Estimates, from a fitted model

Columns: ML-estimated longitudinal sound velocity [m/s]; ML-estimated highest Raman-active frequency [cm⁻¹]; ML-estimated melting temperature [kelvins]; ML-estimated atomic volume [Å^3]; ML-estimated thermal conductivity [W/(cm K)]
Mo0.15W0.85 is 5315 240 3300 15.73 1.3
Ta0.98Nb0.02 (Im-3m, #229) is 4187 180 3200 18.02 0.59
BSi is 10927 810 1500 11.55 0.37
Eu3CuRu2O9 is 5572 650 1700 11.87 0.037
ScGeTe3 is 3033 310 1100 29.9 0.015
NbTi0.12Al2.88 is 7657 380 1900 15.84 0.09
Lu1.94Yb0.06CoAl8 is 5949 370 1600 17.44 0.34
La5Bi3 is 3343 140 2000 33.5 0.024
HfFe0.1995Os0.4655Co0.5Sb is 4617 260 1800 18.58 0.043